Machine-learning estimates, not calculations

surrogate r²SCAN+rVV10 run on CsCl-type NdZn(100) on monoclinic NbTe2(20-1) finished: work of separation = 1.77 J m-2